Within ML-r²SCAN with HSE06 band edges, interstitial S (Sᵢ) in orthorhombic MgBeS₂ (Pna2₁) (remark: further charges may be stable) is found to have a (0/+) charge transition level above the VBM of 0.83 eV.
melt-quenched amorphous Nb-Fe-Ge (26 at.% Fe and 26 at.% Ge, balance Nb) was studied in ML-r2SCAN (remark: a learned potential made the glass; the modulus is about 15% above a fully relaxed glass's), where its Young's modulus E equals 138 GPa.
Within ML-r²SCAN+rVV10, Bi₂Te₂Se(0001) [R3̄m] with a CdS(100) [F4̄3m] overlayer (remark: this method failed a lab check) is found to have a W_sep of 0.33 J/m².
BaCaLa4O8 (P-1) was studied in ML-LDA (remark: without LO-TO splitting), where its highest Γ-point phonon frequency equals 543 cm-1.
The (100) surface of C7H10N2 (P21/c) was studied in ML-r²SCAN+rVV10, where its ionization potential equals 4.43 eV.
Within ML-r2SCAN, trigonal Be₂₀PbAu₃N₄O₂₀ (P3m1) (for T = 300 K) is found to have a lattice thermal conductivity κ_pure of isotopically pure material of 27.3 W m-1 K-1.
Within ML-DD-RSH-CAM, Zr on Hg's site in Hg2ZrO4 (Fddd) (remark: further charges may be stable) is found to have a (0/+) charge transition level above the VBM of 3.42 eV.
HSr4Ga3N6 (Im-3m) was studied in ML-r2SCAN, where its r2SCAN high-frequency relative permittivity equals 5.62.
Within ML-r2SCAN, orthorhombic strontium metaantimonate (Cmcm) is found to have an average lattice thermal conductivity κL at 300 K without isotope scattering (Boltzmann transport equation, r2SCAN) of 8.0 W m-1 K-1.
Within ML-r²SCAN+rVV10 with HSE06 band edges, 1L WSe₂ supported on ZrC(100) (remark: this method failed a lab check) is found to have an n-type barrier height of 0.49 eV.
Within ML-r2SCAN, tetragonal Ag₂In₂TeSe₃ (I4/m) is found to have an average lattice thermal conductivity κL at 300 K without isotope scattering (Boltzmann transport equation, r2SCAN) of 0.58 W m-1 K-1.
Within ML-r²SCAN+rVV10 with HSE06 band edges, CdP₂(100) [Pna2₁] deposited on ZnAl₂O₄(110) [Fd3̄m] is found to have a valence band discontinuity ΔEv (positive if higher in CdP₂) of 2.78 eV.
Tb2Er2Al5Sn5Ge6 (Pnma) was studied in ML-r2SCAN, where its bulk elastic modulus equals 73 GPa.
Within ML-r2SCAN, YMg2PtSi (I4mm) is found to have a plasma energy of 4.76 eV.
Within ML-r²SCAN+U, monoclinic K₄Mn₂O₇ (Pm) is found to have a bulk elastic modulus of 33.9 GPa.
ScNi₂Ga/c-BN(001) was studied in ML-r²SCAN with HSE06 band edges (remark: this method failed a lab check), where its n-type barrier height equals 3.07 eV.